Task: estimate the ML-r2SCAN+rVV10 result for glassy HfAlTiOx (Hf:Al:Ti = 44:31:25) (remark: a learned potential made the glass).
Answer: modulus of elasticity in tension 146 GPa

Q: What does ML-DFT-r2SCAN give for Li4Pm2TeO4 in #4?
A: The mh* is 0.97 m0.

Q: What does ML-DFT-r2SCAN give for Pt2Si on top of BP(110)?
A: The specific interface energy γi is 1.54 J m⁻².

Q: What does ML-DFT-r2SCAN give for the (010) facet of BaAl4O7 in #31 (from the bulk band edges)?
A: The ionization energy is 7.17 eV.

Q: What does ML-DFT-r2SCAN give for the (100) facet of Li4CoTiO6 in #5?
A: The ionization energy is 5.31 eV.

Q: What does ML-r2SCAN+rVV10 give for Ce(111) on Hf-ended SrHfO3(010) (orthorhombic perovskite structure) (remark: this method failed a lab check)?
A: The work of separation (WoS) is 1.77 J m⁻².

Task: estimate the ML-DFT-r2SCAN result for amorphous La47Si34Sc11Mo8 oxide (remark: a learned potential made the glass).
Answer: ε(0) 16.1

Task: estimate the ML-r2SCAN+U result for the (101) facet of TiGa2FeF13 in #88.
Answer: ionization energy 9.83 eV